Provenance: each value below was estimated by a machine-learned model emulating the named method, and none was calculated or measured. Some random noise has been added.

For S at a site normally held by Ge in the interfacial region of Hf3Ge2 (U3Si2 type)/Ge(110) (remark: an idealized interface), the ML-estimated r2SCAN interfacial dopant segregation energy is about -3.49 eV.
The segregation energy (minimum dopant energy over interface sites minus its energy within the semiconductor) for interstitial C at the Si(110) face beneath a layer of Hf2Au (remark: an idealized interface), according to ML-estimated r2SCAN, is -2.95 eV.
We report the ML-estimated r2SCAN segregation energy (minimum dopant energy over interface sites minus its energy within the semiconductor) for the RhSn/Si(111) heterointerface hosting a single Li interstitial (remark: an idealized interface) as -1.51 eV.
ML-estimated r2SCAN puts the segregation energy (best interface site versus semiconductor bulk, negative values favour pile-up) for an interstitial Li atom at an interface site in the Mo2B (relaxed from COD 1511240)/Si(001) stack (remark: an idealized interface) at -0.4 eV.
We report the ML-estimated r2SCAN minimum segregation energy (interface minus semiconductor interior, at the most favourable site) for the Ru_i defect at the plane of contact between Pt (fcc) and Ge(001) (remark: an idealized interface) as -2.3 eV.
The entry for Se at a site normally held by Si at the interface of TiNi3 on Si(111) (remark: an idealized interface) records the ML-estimated r2SCAN segregation energy (energy change on moving the dopant from inside the semiconductor to its most stable interface site) as about -1.9 eV.
The best-site segregation energy obtained with ML-estimated r2SCAN for one Ti atom in an interstitial position at an interface site in the V/Si(110) stack (remark: an idealized interface) is -2.00 eV.
The ML-estimated r2SCAN prediction for the bulk-to-interface transfer energy (dopant energy at the best interface site minus that in the semiconductor) of the Sb_Si substitutional defect in the interfacial region of Na/SiGe(110) (remark: an idealized interface) is about -1.7 eV.
For the Sn-on-Si substitution at the plane of contact between W and Si(110) (remark: an idealized interface), we find the ML-estimated r2SCAN solute segregation energy (energy with the dopant at its preferred interface site less that with it in the semiconductor) to be -0.5 eV.
For reference, the ML-estimated r2SCAN segregation energy (negative when the best interface site is more stable than a site inside the semiconductor) for one O atom in an interstitial position at the plane of contact between amorphous Al0.7Ca0.3O1.35 and SiGe3(001) (remark: an idealized interface; a learned potential made the glass) is about 0.0 eV.
ML-estimated r2SCAN interface segregation energy (referenced to the dopant inside the semiconductor, negative if the best interface site attracts it) for the Cu_i defect in the interfacial region of TaCr2/Ge(001) (remark: an idealized interface): -1.8 eV.
Our ML-estimated r2SCAN estimate of the segregation energy (minimum dopant energy over interface sites minus its energy within the semiconductor) for an extra Ni atom between lattice sites at the Ge(001) face beneath a layer of Ti2N (remark: an idealized interface) is -1.86 eV.
At the ML-estimated r2SCAN level, the segregation energy (negative when the best interface site is more stable than a site inside the semiconductor) for Ge substituting for Si sitting between the YGe film and the Si(001) surface (remark: an idealized interface) is -0.6 eV.
With exchange and correlation described by ML-estimated r2SCAN, the bulk-to-interface segregation energy for Al at a site normally held by Ge at the junction of Co and Ge(110) (remark: an idealized interface) is -1.1 eV.
The segregation energy (final minus initial energy as the dopant leaves the semiconductor interior for the best interface site) that ML-estimated r2SCAN assigns to substitutional Sn at the Nb3Ge/SiGe(110) interface (remark: an idealized interface) is 0.1 eV.
In ML-estimated r2SCAN, the segregation energy associated with a substitutional As atom where ZrGe (FeB type) meets Ge(001) (remark: an idealized interface) is -1.41 eV.
